Estimates, from a fitted model

Columns: ML-estimated bandgap [eV]; ML-estimated enthalpy of formation [eV/atom]; ML-estimated heat conductivity [W/(m K)]; ML-estimated linear thermal expansion coefficient [10⁻⁶ K⁻¹]; ML-estimated volume per atom [Å³]
O12SeSi3Tm5, 4.23, -3.5, 2.38, 8.2, 12.71
Te3Yb2 (space group Fddd, No. 70), 0.94, -1.5, 1.18, 14.6, 32.5
Ga2FeS0.08Se3.92, 1.72, -0.67, 2.61, 9.6, 23.5
Cs1.92Rb0.08NaPrBr6, 5.18, -2.2, 0.450, 36.3, 37.6
CuIn0.6Zn0.4Se2, 1.15, -0.55, 3.37, 9.0, 23.1
Lu3Na3O28Te6V4, 3.03, -2.2, 1.56, 11.3, 14.43
CaNd0.96Gd0.04Mn2O6.04, 1.24, -2.8, 4.18, 10.9, 11.02
Au2InK2S4, 2.78, -0.78, 0.86, 27.9, 26.4